crystal	space group	theory	remark	result
monoclinic Ca3MoO6	C2/m, #12	ML-HSE06	without LO-TO splitting	ω_max(Γ) 808 cm^-1
monoclinic Cs2RbNpBr6	P2_1/c, #14	ML-r2SCAN+U+rVV10	-	valence-band hole effective mass 26.9 mₑ